Surrogate-model predictions

ML-predicted HSE06 gives the 1NN complex of Te occupying one O site with substitutional As on the Ti site in anatase TiO2 in I41/amd (remark: shallow levels aren't counted) a +8/+7 level relative to the VBM of 0.36 eV.
estimated HSE06 predicts that a complex of Ta replacing a Ga atom and a Te atom occupying a N site in wurtzite GaN has a neutral-state association energy of 0.6 eV.
ML-HSE06 gives an oxygen vacancy next to an extra, interstitial beryllium atom in cubic Sc2O3 a pair binding energy (v_O(-1) + Be_i(-1) → v_O–Be_i(-2)) of 1.16 eV.
surrogate HSE06 predicts that the Ca-on-B substitution and substitutional As on the B site side by side in BN in F-43m (remark: shallow levels aren't counted) has a +2/+1 level, VBM-referenced of 0.14 eV.
ML-estimated HSE06 predicts that Mn at an interstitial site as a nearest neighbour of substitutional B on the In site in zinc-blende InP in F-43m (remark: shallow levels aren't counted) has a (+1/0) level measured from the valence band maximum of 1.11 eV.
ML-predicted r2SCAN gives Mn on interstitial sites, q = 0 in β-Ga2O3 a diffusion barrier of 0.12 eV.
ML-estimated HSE06 gives Ge on Zn's site next to a vacancy of O in wurtzite ZnO (remark: shallow levels aren't counted) a CBM-referenced depth of ε(+4/+2) of 2.08 eV.
ML-HSE06 predicts that the P_C-Cl_i complex in 4H-SiC has a charge-neutral pair binding energy of 2.04 eV.
ML-predicted HSE06 gives interstitial K immediately neighbouring C at a site normally held by O in theta-Al2O3 in C2/m (remark: shallow levels aren't counted) a location of ε(+3/+1) above the valence band edge of 1.75 eV.
estimated r2SCAN predicts that the 0 state of Te_O bound to a nearest-neighbour O vacancy in ZrO2 in P21/c (monoclinic) has a migration barrier of 2.98 eV.
ML-r2SCAN gives Ti_int^+2 in In2O3 in Ia-3 (bixbyite) a hopping barrier for long-range diffusion of 1.66 eV.
ML-estimated HSE06 predicts that Ti on Ge's site next to a vacancy of Ge in quartz-type GeO2 has a complex binding energy for total charge -1 of 1.62 eV.
surrogate r2SCAN predicts that Co interstitial with charge 0 in LaAlO3 (rhombohedral) has a migration barrier of 1.35 eV.
ML-estimated HSE06 gives a nearest-neighbor pair of a Sc_W substitution and calcium on the tungsten site in tungstenite (WS2) in P63/mmc (remark: shallow levels aren't counted) a 0/-1 level relative to the VBM of 0.16 eV.
surrogate r2SCAN predicts that S migration by the interstitial mechanism in LiTaO3 in R3c (rhombohedral, charge +2) has a long-range migration barrier of 1.2 eV.
ML-predicted HSE06 gives Sn on Si's site next to interstitial C in beta-Si3N4 (remark: shallow levels aren't counted) a -2/-3 ionization level above the VBM of 5.67 eV.